Neural-network predictions for known or invented materials.

MgVAgBiPt₂ (F-43m) by ML-r²SCAN → reflectance at a wavelength of 550 nm 50.7 %
Sc4YGa5 (P4/mmm) by ML-r²SCAN → reflectance at a wavelength of 550 nm 59.0 %
Sr₄Au (Cmce) by ML-r²SCAN+rVV10 → reflectance at a wavelength of 550 nm 68.2 %
Y₈Mg₁₆MoW₇ (I4/mmm) by ML-r²SCAN → reflectance at a wavelength of 550 nm 58.2 %
Ca₄Zn₃AgGe₄ (I4/mmm) by ML-r²SCAN → reflectance at a wavelength of 550 nm 50.8 %
La₂Ru₄Al₅ (Fmmm) by ML-r²SCAN → reflectance at a wavelength of 550 nm 49.7 %
LiBa₄Ag₃ (Pmm2) by ML-r²SCAN+rVV10 → reflectance at a wavelength of 550 nm 54.0 %
Sr₂CaZrSn₂PdPt (P4/mmm) by ML-r²SCAN → reflectance at a wavelength of 550 nm 48.0 %
SrFeCd₅ (P4/mmm) by ML-r²SCAN → reflectance at a wavelength of 550 nm 64.6 %
Fe₄RhAl₄ (R3c) by ML-r²SCAN → reflectance at a wavelength of 550 nm 52.9 %
Pd₂S (Pnnm) by ML-r²SCAN → reflectance at a wavelength of 550 nm 48.2 %
Sr₂RuNbO₆ (Fm-3m) by ML-r²SCAN → reflectance at a wavelength of 550 nm 22.5 %
Mg2Ga6Sn (C2/m) by ML-r²SCAN → reflectance at a wavelength of 550 nm 81.6 %
SrAg₂Au (Cmcm) by ML-r²SCAN → reflectance at a wavelength of 550 nm 63.6 %
TaInHg2B2Ir12 (P-4m2) by ML-r²SCAN → reflectance at a wavelength of 550 nm 58.4 %
MgPZnAl (Fmm2) by ML-r²SCAN → reflectance at a wavelength of 550 nm 49.8 %